{"formula": "Ca2In in contact with SiGe(001)", "xc": "ML-r²SCAN", "interfacial energy per unit area (γ_int) [J/m2]": -0.3}
{"formula": "chromium monoboride in contact with zinc sulfide (110)", "xc": "ML-r²SCAN", "interfacial energy per unit area (γ_int) [J/m2]": 2.3}
{"formula": "Ta2Ni in contact with α-Ga2O3(0001)", "xc": "ML-r²SCAN", "interfacial energy per unit area (γ_int) [J/m2]": -1.8}
{"formula": "Er3Si5 in contact with gallium antimonide (001)", "xc": "ML-r²SCAN", "interfacial energy per unit area (γ_int) [J/m2]": 0.3}
{"formula": "HfGe2 on Si(110)", "xc": "ML-r²SCAN", "interfacial energy per unit area (γ_int) [J/m2]": 0.7}
{"formula": "ZrGa2 in contact with zinc sulfide (110)", "xc": "ML-r²SCAN", "interfacial energy per unit area (γ_int) [J/m2]": 0.4}
{"formula": "titanium disilicide in contact with β-Ga2O3(100)", "xc": "ML-r²SCAN", "interfacial energy per unit area (γ_int) [J/m2]": -1.3}
{"formula": "Nb3Au2 on InGaP2(001)", "xc": "ML-r²SCAN", "interfacial energy per unit area (γ_int) [J/m2]": -0.1}